ML estimates for materials that may not exist:

Cu8 Ge9 Mg4 Tm6(100) surface (I-43m) by ML-r²SCAN → E_vac − EF 3.92 eV
Bi3 S1 Sb3 Se6 Te1(001) surface (Cmm2) by ML-r²SCAN → E_vac − EF 4.86 eV
Ga1 Ir1(100) surface (P213) by ML-r²SCAN → E_vac − EF 4.76 eV
Ca2 Te6 Y3(021) surface (C2/m) by ML-r²SCAN+rVV10 → E_vac − EF 3.33 eV
Na1 O3 Sn2(10-12) surface (P-3m1) by ML-r²SCAN → E_vac − EF 3.85 eV
Hf1 O2 Tm1(112) surface (I41/amd) by ML-r²SCAN → E_vac − EF 3.02 eV
Sr2MgAu2 (Immm), (114) surface by ML-r²SCAN → E_vac − EF 2.85 eV
Pt2 Sr1(331) surface (Fd-3m) by ML-r²SCAN → E_vac − EF 3.05 eV
Al2 Mg1 Nb1 Ni2 Zn3(021) surface (Cm) by ML-r²SCAN → E_vac − EF 4.16 eV
Ca1 O4 Zr2(130) surface (Cmcm) by ML-r²SCAN → E_vac − EF 2.30 eV
KPtSn6 (P4/mmm), (112) surface by ML-r²SCAN → E_vac − EF 3.97 eV
C20 Cu5 Hf24 Mo16(312) surface (I422) by ML-r²SCAN → E_vac − EF 3.78 eV
C2 Mg2 N5 Ti5(100) surface (Immm) by ML-LDA → E_vac − EF 3.92 eV
Ag1 Cu1 Ti4(101) surface (P4/mmm) by ML-r²SCAN → E_vac − EF 3.59 eV
Ba3 Ga8 Sr1(10-1) surface (Cm) by ML-r²SCAN+rVV10 → E_vac − EF 2.66 eV
Ba2SmIn6RhN (I4/mcm), (103) surface by ML-r²SCAN → E_vac − EF 3.15 eV
Au1 In1 Ir2 Sb3 Te3(010) surface (Cmcm) by ML-r²SCAN+rVV10 → E_vac − EF 4.73 eV
Zr5Ti4 (C2/m), (100) surface by ML-r²SCAN → E_vac − EF 3.35 eV
Rh1 Ru1 Zn1(001) surface (Pnma) by ML-r²SCAN → E_vac − EF 4.51 eV
Bi9 Hf1 Sb7 Te4(010) surface (Imm2) by ML-r²SCAN → E_vac − EF 4.13 eV
Ag4 Ge9 Lu6 Pt6(011) surface (P1) by ML-r²SCAN → E_vac − EF 4.14 eV
Al1 Fe3(111) surface (Fm-3m) by ML-r²SCAN → E_vac − EF 4.04 eV
Bi2 In1 S4(10-14) surface (R-3m) by ML-r²SCAN+rVV10 → E_vac − EF 4.37 eV
Mg3Bi4As2 (P-1), (01-1) surface by ML-r²SCAN+rVV10 → E_vac − EF 4.11 eV